Estimated by a model fitted to DFT

The (Ga<sub>Si</sub> + Re<sub>Si</sub>) complex in beta-silicon nitride was studied in estimated DFT-HSE06 (remark: shallow levels aren't counted), where its (0/+1) level relative to the valence band maximum equals 1.55 eV.
Within ML-predicted DFT-HSE06, the (Cr<sub>i</sub> + H<sub>i</sub>) complex in monoclinic hafnia (P2<sub>1</sub>/c) is found to have a binding energy of the complex (positive if bound) for Fermi level at the host's own trapped hole's level of -0.68 eV.